Output of a DFT surrogate for real and hypothetical materials

[ML-r²SCAN with HSE06 band edges] YMgAsO [P1], As on O's site (remark: further charges may be stable): transition level above valence band (0/-1) = 0.90 eV
[ML-HSE06] Sr3Al2As4 [C2/c], Mg on Al's site (remark: further charges may be stable): transition level above valence band (0/-1) = 0.02 eV
[ML-r²SCAN with HSE06 band edges] tetragonal Be2TeSe [I-42d, No. 122], N_Se defect (remark: further charges may be stable): transition level above valence band (0/-1) = 0.11 eV
[ML-HSE06] monoclinic Mg2TeSe [Cm, No. 8], N_Te defect (remark: further charges may be stable): transition level above valence band (0/-1) = 0.44 eV
[ML-r²SCAN with HSE06 band edges] hexagonal Sr2ClO6H3 [P-62m, No. 189], P_O defect (remark: further charges may be stable): transition level above valence band (0/-1) = 3.51 eV
[ML-DD-RSH-CAM] rhombohedral Mg2P2Se6 [R-3, No. 148], N_Se defect (remark: further charges may be stable): transition level above valence band (0/-1) = 0.74 eV
[ML-HSE06] MgSeO4 [Cmcm], N on O's site (remark: further charges may be stable): transition level above valence band (0/-1) = 2.90 eV
[ML-DD-RSH-CAM] tetragonal Mn3O4 [P42/mbc, No. 135], N_O defect (remark: further charges may be stable): transition level above valence band (0/-1) = 1.98 eV
[ML-DD-RSH-CAM] tetragonal MgSb2 [I4122, No. 98], Si_Sb defect (remark: further charges may be stable): transition level above valence band (0/-1) = 0.30 eV
[ML-HSE06] triclinic Al2Mg3CaNa2S8 [P1, No. 1], Si_Al defect (remark: further charges may be stable): transition level above valence band (0/-1) = 3.71 eV
[ML-r²SCAN+rVV10 with HSE06 band edges] TlAuThTe3 [Cmcm], Sb on Te's site (remark: further charges may be stable): transition level above valence band (0/-1) = 0.07 eV
[ML-HSE06] triclinic PbSnC4O8 [P-1, No. 2], B_C defect (remark: further charges may be stable): transition level above valence band (0/-1) = 0.86 eV